Estimated by a model fitted to DFT

| formula | symmetry | system | method | migration barrier [eV] |
|---|---|---|---|---|
| Sc2O3 | Ia-3 | As migration by the interstitial mechanism, bixbyite, charge +3 | estimated r2SCAN | 1.95 |
| YF3 | Pnma, #62 | W_i migration, orthorhombic, 3+ charge state | ML-estimated r2SCAN | 2.01 |
| CdTe | F-43m | Ta migration by the vacancy mechanism, zinc-blende, on Cd's site, paired with a vacancy of Cd, charge 0 | estimated r2SCAN | 1.46 |
| ZrSiO4 | I41/amd, #141 | Te_i migration, zircon-type, 2+ charge state | ML-estimated r2SCAN | 0.64 |
| ZnSe | F-43m | Zr migration by the interstitial mechanism, zinc-blende, charge +4 | ML-r2SCAN | 1.67 |
| GeO2 | P3121, #152 | Mn_i migration, α-quartz, neutral charge state | surrogate HSE06 | 0.27 |
| Ru | - | migration of the P_Ru–V_Ru pair | estimated r2SCAN | 1.79 |
| YOF | R-3m, #166 | Ta_i migration, rhombohedral, 5+ charge state | ML-HSE06 | 2.62 |
| Al2O3 | R-3c, #167 | migration of the C_O–V_O pair, corundum, 2+ charge state | ML-r2SCAN | 2.65 |
| AlAs | - | Bi_i migration, 1+ charge state | surrogate HSE06 | 1.28 |
| NiSi | Pnma, #62 | migration of the W_Ni–V_Ni pair, orthorhombic | estimated r2SCAN | 2.53 |
| TiSi2 | Fddd, #70 | migration of the Br_Si–V_Si pair, C54 | ML-predicted r2SCAN | 1.07 |
| SiC | P63mc | H migration by the vacancy mechanism, 4H, on C's site, paired with a vacancy of C, charge -1 | estimated r2SCAN | 3.18 |
| SrTiO3 | I4/mcm, #140 | As_i migration, tetragonal, 3+ charge state | ML-HSE06 | 1.06 |
| Cu2O | Pn-3m, #224 | Ti_i migration, cuprite, 2+ charge state | estimated HSE06 | 0.69 |
| LiTaO3 | R3c | Sb migration by the interstitial mechanism, rhombohedral, charge +3 | surrogate HSE06 | 1.96 |